compound	symmetry	system	method	remark	result
(100)-oriented ZnSnN<sub>2</sub> surface	Pna2<sub>1</sub>	-	ML-RPBE	-	E<sub>ads</sub>(H) from RPBE -1.08 eV
(001)-oriented Rh<sub>3</sub>Mn<sub>2</sub> surface	I4/mmm	-	ML-r²SCAN+rVV10	-	surface formation energy 2.54 J m⁻²
amorphous Si58Y36In6 oxynitride with 40% N	-	-	ML-r²SCAN with HSE06's shift	a learned potential made the glass; this method failed a lab check	estimated Tauc gap energy E<sub>T</sub> 4.33 eV
(001)-oriented GeSi<sub>7</sub>As<sub>6</sub> surface	C2/m	-	ML-r²SCAN	-	E<sub>vac</sub> − E<sub>VBM</sub> 5.48 eV
(20-25)-oriented V<sub>3</sub>BeGe<sub>5</sub> surface	R32	-	ML-r²SCAN	-	surface formation energy 1.49 J m⁻²
(110)-oriented HfTaGa surface	Imma	-	ML-RPBE	-	E<sub>ads</sub>(O) from RPBE -2.66 eV
cubic TiN(100)/cubic PtP<sub>2</sub>(100) interface	-	-	ML-r²SCAN+rVV10 with HSE06 band edges	this method failed a lab check	Schottky barrier to the conduction band 1.09 eV
TiIr<sub>3</sub>/β-Ga<sub>2</sub>O<sub>3</sub>(100) contact	-	-	ML-r²SCAN with HSE06 band edges	this method failed a lab check	Schottky barrier to the conduction band 0.54 eV
CdSn<sub>2</sub>P<sub>2</sub>	Pc	-	ML-r²SCAN	-	estimated E<sub>gap</sub> 0.00 eV
GaAs0.375Sb0.625/AlP on GaAs(110)	-	-	ML-HSE06+SOC	this method failed a lab check	VBM of GaAs<sub>0.375</sub>Sb<sub>0.625</sub> relative to AlP 1.77 eV
LaBiO<sub>3</sub>	R3c	hydrogen in an interstitial position	an ML model of the study of a defect (r²SCAN, against HSE06's band edges)	further charges may be stable	ΔH<sub>f</sub> of the defect at E<sub>F</sub> = E<sub>VBM</sub> + E<sub>g</sub>/2 in its most favorable growth limit 0.65 eV
Na<sub>5</sub>Mn<sub>2</sub>AlF<sub>12</sub>	P-1	-	ML-r²SCAN	-	ε<sub>s</sub> 9.9
melt-quenched amorphous Si<sub>19</sub>Te<sub>25</sub>S<sub>56</sub> (at.%)	-	-	an ML model of a learned potential	-	ρ<sub>mass</sub> 2.88 g/cm³
(10-14)-oriented ZnCdS<sub>2</sub> surface	R-3m	-	ML-r²SCAN+rVV10	-	E<sub>vac</sub> − E<sub>VBM</sub> 5.39 eV
Al<sub>0.5</sub>Ga<sub>0.5</sub>As/In<sub>0.6875</sub>Al<sub>0.125</sub>Ga<sub>0.1875</sub>As<sub>0.5</sub>P<sub>0.5</sub>, strained to GaP<sub>0.6875</sub>Sb<sub>0.3125</sub> (110)	-	-	ML-HSE06+SOC	this method failed a lab check	VBM of Al<sub>0.5</sub>Ga<sub>0.5</sub>As relative to In<sub>0.6875</sub>Al<sub>0.125</sub>Ga<sub>0.1875</sub>As<sub>0.5</sub>P<sub>0.5</sub> -0.20 eV
melt-quenched amorphous (Y<sub>2</sub>O<sub>3</sub>)<sub>0.639</sub>(CaO)<sub>0.361</sub>	-	-	ML-r²SCAN+rVV10	a learned potential made the glass	ΔE<sub>f</sub> -3.63 eV/atom